Surrogate-model predictions

{"compound": "I41md NbP(001) on Fm-3m CaF2(111)", "method": "estimated r2SCAN+rVV10", "remark": "this method failed a lab check: work of separation", "work of separation [J/m2]": 0.96}
{"compound": "Pnma Co2Si(100) on P-3m1 CaMg2Sb2(10-11)", "method": "estimated r2SCAN+rVV10", "remark": "this method failed a lab check: work of separation", "work of separation [J/m2]": 2.12}
{"compound": "Co2FeAl (110)/Sr2Ta2O7 (010) interface", "method": "estimated r2SCAN+rVV10", "remark": "this method failed a lab check: work of separation", "work of separation [J/m2]": 0.76}
{"compound": "P4/mmm CuAu(110) on P4/mbm YB4(100)", "method": "estimated r2SCAN+rVV10", "work of separation [J/m2]": 2.72}